YAg on InAs(001) was studied in ML-DFT-r2SCAN, where its energy per unit interface area equals -1.40 J m⁻². Within ML-DFT-r2SCAN, hexagonal Rb$_4$PoTeF$_{12}$ (P6$_3$mc) is found to have an effective mass of a hole (m*$_h$) of 15.4 m_0. Within ML-DFT-r2SCAN, largely disordered Hf3Ca on amorphous HfO2 (remark: a learned potential made the glass) is found to have an ideal work of separation with unrelaxed surfaces of 4.07 J m⁻². cubic Ca$_3$Ir$_4$Ni$_4$ (100) (I-43m) was studied in ML-DFT-r2SCAN, where its surface energy per unit area equals 1.74 J m⁻². Within ML-r²SCAN+rVV10 with HSE06 band edges, the BaTi$_2$O$_5$(001)/NaBr(100) interface is found to have a VBM of the film relative to the substrate of 0.30 eV. Within ML-HSE06 + spin-orbit coupling, Al0.4375Ga0.5625Sb/In0.1875Al0.1875Ga0.625As0.125Sb0.875 on InAs(001) (remark: this method failed a lab check) is found to have a CBM of the second layer relative to the first layer of -0.37 eV. amorphous Ge43Te20Se20Zn17 oxide was studied in ML-r²SCAN+rVV10 (remark: a learned potential made the glass), where its Young's modulus E equals 50.0 GPa. rhombohedral InGa$_3$Sn$_3$ (R-3) was studied in ML-DFT-r2SCAN, where its predicted band-gap energy equals 0.00 eV. monolayer MoSSe (Se side down) on Tl(10-10) was studied in ML-r²SCAN+rVV10, where its work of separation without relaxation equals 0.41 J m⁻². orthorhombic CaZnOS (Cmc2$_1$) was studied in ML-DFT-r2SCAN, where its static dielectric constant equals 10.3. the GaAs$_{0.5}$Sb$_{0.5}$/Zn$_{0.8125}$Cd$_{0.1875}$Te interface, (001) orientation, at the in-plane lattice constant of AlAs$_{0.25}$Sb$_{0.75}$ was studied in ML-HSE06 + spin-orbit coupling (remark: this method failed a lab check), where its CBM of the second layer relative to the first layer equals 0.88 eV. Within ML-r²SCAN+rVV10, rhombohedral BaLaYAs (R-3m) is found to have an ω$_p$ of 1.65 eV. tetragonal CaWO$_4$ (001) (I4$_1$/a) was studied in ML-RPBE, where its energy of adsorption of CH$_3$ (GGA-RPBE) equals 1.85 eV. Within ML-DFT-r2SCAN, rhombohedral HfScMoIr (R-3m) is found to have a shear modulus μ of 68 GPa. Within ML-DFT-r2SCAN, triclinic K$_5$Te$_3$P$_5$H$_{10}$Se$_2$O$_{15}$ (P-1) is found to have a static dielectric constant of 6.7. amorphous Fe7Se86Te7 was studied in ML-DFT-r2SCAN (remark: a learned potential made the glass), where its static dielectric constant equals 10.7. MnNb2VB2O10 (P-1) was studied in ML-r²SCAN+U+rVV10 (remark: without LO-TO splitting), where its highest Γ-point phonon frequency equals 1115 cm-1. the In$_{0.1875}$Al$_{0.8125}$N/GaN interface, (10−10) orientation, at the in-plane lattice constant of Mg$_{0.3125}$Zn$_{0.6875}$O was studied in ML-HSE06 + spin-orbit coupling (remark: this method failed a lab check), where its VBM of the first layer relative to the second layer equals -0.36 eV. A dilute Mg solute in Cu (Fm-3m) was studied in ML-DFT-r2SCAN, where its heat of solution with respect to the pure elemental solute equals 0.07 eV. monoclinic BaBiO(BO$_3$) (C2/m) (for T = 300 K) was studied in ML-DFT-r2SCAN, where its κ$_L$ (isotopically pure) equals 1.77 W/(m·K). Within ML-DFT-r2SCAN, an isolated Ta impurity in tetragonal Al (I4/mmm) is found to have a heat of solution with respect to the pure elemental solute of -0.61 eV. tetragonal Pr$_2$CuO$_4$ (I4/mmm) was studied in ML-r²SCAN+U+rVV10 (remark: 4f levels left out), where its predicted band-gap energy equals 0.96 eV. Within ML-r²SCAN+rVV10, monoclinic MgCdP$_4$ (Pc) is found to have an electron effective mass m* of 0.62 m_0. Within ML-DFT-r2SCAN, tetragonal BaCo$_2$Si$_2$ (100) (I4/mmm) is found to have a CO adsorption energy (r2SCAN) of -2.38 eV.